# A fitted model's guesses for known or invented materials (not first-principles results)

[ML-HSE06] BaCuCoF6 (C2), (20-1) surface, from the bulk band edges: ionization potential = 7.3 eV
[ML-HSE06] Ra2La2Zn3O8 (radium lanthanum zinc oxide) (No. 11), (11-1) surface, from the bulk band edges: ionization potential = 4.9 eV
[ML-HSE06] CaBi2O6 (calcium bismuth oxide) (No. 70), (010) surface, from the bulk band edges: ionization potential = 8.6 eV
[ML-r2SCAN+rVV10] CuC4ONH7Cl (No. 12), (201) surface, from the bulk band edges: ionization potential = 5.3 eV
[ML-HSE06] double perovskite Sr2GdRuO6, (010) surface, from the bulk band edges: ionization potential = 6.4 eV
[ML-r2SCAN] Li11Mg2N5 (lithium magnesium nitride) (No. 194), (10-12) surface, from the bulk band edges: ionization potential = 3.2 eV
[ML-r2SCAN] ZnAl2GeSb4 (I-42m), (213) surface, from the bulk band edges: ionization potential = 4.7 eV
[ML-r2SCAN] SrAgSeF (P4/nmm), (001) surface, from the bulk band edges: ionization potential = 5.4 eV
[ML-r2SCAN] Er6Ga16Ge4O39 (No. 143), (0001) surface, from the bulk band edges (remark: 4f levels left out): ionization potential = 5.7 eV
[ML-r2SCAN] SrHfS3 (Pnma), (001) surface, from the bulk band edges: ionization potential = 6.2 eV
[ML-HSE06] K2NaYP2 (potassium sodium yttrium phosphide) (No. 72), (101) surface, from the bulk band edges: ionization potential = 3.1 eV
[ML-HSE06] C5H6AgN3O3 (No. 1), (100) surface, from the bulk band edges: ionization potential = 6.2 eV